Estimates, from a fitted model

ML-estimated lattice constant a [nm]:
Ga0.61Dy0.414Y0.046Co0.93 (Pm-3m) | 0.5030
K3AlN2 (Ia-3, no. 206) | 0.775
RbCa7Si3O12F3 (P31c, no. 159) | 0.891
elpasolite-type NaGaH8N2F6 | 0.768
LaCd3Sb3 (R-3, no. 148) | 0.5894
YBiSb2O8 (I41/amd) | 0.6153
Mn3In0.7Ge0.3C (I4/mcm) | 0.4939
Ce3Ag0.81V0.06Sn0.94S7 (P63, no. 173) | 1.096
Cs2WO4Cl2 (Fm-3m, no. 225) | 0.816
Mg(CoMn)6 (P6/mmm, no. 191) | 0.4903
Hf2Sb (I4/mmm, no. 139) | 0.3999
KFRh (P63/mmc) | 0.3943
ZnO0.96S0.04 (P63mc, no. 186) | 0.3328
Cs2PbN2F2O6 (I41/amd, no. 141) | 0.641
LuAlCo4 (P6/mmm, no. 191) | 0.5201
Al0.8Ga0.2F3 (R-3c, no. 167) | 0.5169
Nb2In0.85Sn0.15O (P63/mmc, no. 194) | 0.4448
SrH8SeO8 (I-4c2) | 0.967
NiRh1.9Co0.1S4 (Fd-3m, no. 227) | 0.982
IO12P3Sr5 (P63/m, no. 176) | 1.011
Zr2SiRh2 (P4/mbm) | 0.766
YFe6.37Al5.63 (I4/mmm, no. 139) | 0.725
Pb3MnTa2O9 (Pm-3m) | 0.4618
K6AsS5Br (F-43m, no. 216) | 1.110